Properties predicted by machine learning for known or invented materials (not calculations):

crystal & space group & case & functional & lattice contribution to the thermal conductivity with 100 nm grains [W/(m·K)] \\
\hline
vanadium selenide V$_2$Se$_9$ & P$\bar{1}$ & evaluated at temperature T = 300 K & ML-r2SCAN+rVV10 & 1.0 \\
thallium antimony disulfide (TlSbS$_2$) & R$\bar{3}$m & evaluated at temperature T = 300 K & ML-r2SCAN+rVV10 & 0.9 \\